amorphous SiO2/HfO2 with a mixed-oxide dipole layer (75% Al, 25% Ac) by ML-r2SCAN meta-GGA (remark: a learned potential made the glass; this method failed a lab check; the HfO2 is largely crystalline) => threshold voltage shift -0.141 V